formula  space group  case  theory  remark  result
gallium metaphosphate  P2_1/c  -  ML-r2SCAN  -  modulus of elasticity in shear 41 GPa
thorium nitride iodide  P4/nmm  S(N) center  ML-r2SCAN+rVV10 with HSE06 band edges  further charges may be stable  charge-state transition level (+1/0) referenced to the VBM 3.6 eV
GdBiSe3  R-3m  -  ML-r2SCAN+rVV10  -  enthalpy of formation -1.2 eV atom⁻¹
Rh-doped hcp-Co at 750 K  -  -  ML-r2SCAN  -  free energy of grain boundary segregation -0.2 eV
CH8N3O3P  P2_1  -  ML-r2SCAN+rVV10  -  estimated band gap 5.9 eV
tetragonal SrAu2O4(101) contacted by monoclinic NbSb2(20-1)  -  -  ML-r2SCAN+rVV10 with HSE06 band edges  this method failed a lab check  electron injection barrier 1.2 eV
PtGa2 contact on 3C-SiC(001)  -  -  ML-r2SCAN  -  specific interfacial energy 1.2 J/m2
La3Zn2Co2CuPt4Au5  P1  -  ML-r2SCAN  -  estimated band gap 0.0 eV
β-Ga2O3/β-Al0.75In0.5Ga0.75O3, coherently strained to (010)-oriented β-AlIn0.25Ga0.75O3  -  -  an ML model of a dielectric-dependent hybrid + spin-orbit coupling  this method failed a lab check  conduction band offset ΔEc (positive if lower in β-Ga2O3) -0.1 eV
C10H8MgCl2O2  Pban  -  ML-r2SCAN+rVV10  -  modulus of elasticity in shear 7 GPa
Cs7(CN)I6  R3  -  ML-r2SCAN  -  high-frequency dielectric constant ε∞ (r2SCAN) 2.7
amorphous Si46Al41La13 oxynitride with 19% N  -  -  ML-r2SCAN with HSE06's shift  a learned potential made the glass; this method failed a lab check  estimated Tauc gap 5.5 eV
lanthanum metal  P6_3/mmc  single zirconium impurity atom  ML-r2SCAN  -  ΔH_sol (elemental solute reference) 0.6 eV
Rb7Zn2SbO7  P-6m2  -  ML-HSE06  -  estimated band gap 2.8 eV
CuPd(110)–Al-terminated AlB2(0001) interface  -  -  ML-r2SCAN+rVV10  this method failed a lab check  work of separation 3.7 J/m2
LiAuC  P6_3mc  (10-10) slab  ML-r2SCAN  -  valence band maximum below the vacuum level 3.7 eV
P63/mmc Pt2Si3(0001) on P-6m2 ZrTe(10-11), fit 2  -  -  ML-r2SCAN+rVV10  this method failed a lab check  work of separation 2.7 J/m2
crystalline PtRu on amorphous ZrO2 with 4.5 O/nm² between them  -  -  ML-r2SCAN  a learned potential made the glass; this method failed a lab check  effective work function 5.5 eV
Si0.7Ti0.26Na0.04O1.94 glass  -  -  ML-r2SCAN+rVV10  a learned potential made the glass  formation energy -3.0 eV atom⁻¹
cubic YbHg(111) covered by cubic LaSb(100)  -  -  ML-r2SCAN+rVV10  this method failed a lab check  work of separation 1.3 J/m2
InxGa1−xAs (x = 0.1875)/InxGa1−xAs (x = 0.0625), coherently strained to (001)-oriented GaAs  -  -  ML-HSE06 + spin-orbit coupling  this method failed a lab check  conduction band offset ΔEc (positive if lower in In0.1875Ga0.8125As) 0.1 eV
tetragonal InGaP2(001) [zincblende (100)] covered by hexagonal MoS2(0001)  -  -  ML-r2SCAN+rVV10  this method failed a lab check  work of separation 0.4 J/m2
Y5Mg4Ru4  I4/m  -  ML-r2SCAN  -  estimated band gap 0.0 eV
TaW2  Fd-3m  (111) slab  an ML model of the study of adsorption in HSE06 (starting from r2SCAN+rVV10's structures)  -  O adsorption energy (HSE06) -2.4 eV